Surrogate-model predictions

We ran surrogate HSE06 on a La(Y)-Ge(Y) pair in cubic Y2O3 (remark: shallow levels aren't counted) and found that its E(+2/+1) - E_VBM is 0.41 eV. When a Si(C)-Ga(C) pair in C [Fd-3m] is calculated with surrogate HSE06 (remark: shallow levels aren't counted), the E(0/-1) - E_VBM is 2.72 eV.